# Learned estimates of DFT results (not simulated directly)

crystal  functional  unrelaxed work of adhesion [J/m2]
1L palladium disulfide/niobium disulfide  ML-r2SCAN+rVV10  0.31